ML-r2SCAN predicts that a neutral vacant Ru site in tetragonal Ti4RuAl3 in No. 123 (Ru-rich) has a ΔM_net of 0.01 Bohr magnetons. ML-r2SCAN predicts that a neutral vacant Al site in monoclinic AlNi2 in No. 10 (Al-rich) has a ΔM_net of 0.11 Bohr magnetons.